formula  space group  theory  result
CaCo3  P63/mmc, hexagonal  ML-r²SCAN  interband ε2 at 0.5 eV 51
Cu3Mn4O12  Immm, orthorhombic  ML-r²SCAN+U  charge-current spin polarization Pj 99 %
Pt8Sn  P-31m, trigonal  ML-r²SCAN  interband ε2 at 3 eV 12.0
AgGe2Pt7  Fmm2, orthorhombic  ML-r²SCAN  avg. Im ε_inter for λ from 800 to 2500 nm 49.4
I6LiNpRb2  Fm-3m, cubic  ML-r²SCAN+rVV10  bandgap calculated with spin–orbit coupling (SOC) 1.67 eV
Cs2KO2Rb  Cm, monoclinic  ML-r²SCAN+rVV10 shifted to the HSE06 gap  α_dir(589 nm) 0.0 per μm
Al6IrNiY2  R-3m, rhombohedral  ML-r²SCAN  interband ε2 at 0.75 eV 37.0
CdF4NaO  Imma, orthorhombic  ML-r²SCAN shifted to the HSE06 gap  zero-frequency electronic refractive index 1.531
Ag16Pd3RhSr4  F-43m, cubic  ML-r²SCAN  unscreened Drude plasma frequency ħω_p 3.79 eV
Au2BaO16S4  C2/m, monoclinic  ML-r²SCAN  r2SCAN-calculated gap in the absence of spin-orbit effects 2.32 eV
Hg2Mg2Te5Zn  I-4m2, tetragonal  ML-r²SCAN+rVV10  cohesive energy per atom with spin-orbit coupling (SOC) 2.37 eV/atom
FO15Re3Sr5  C2/c, monoclinic  ML-r²SCAN  formation energy E_f calculated with spin–orbit coupling (SOC) -2.67 eV/atom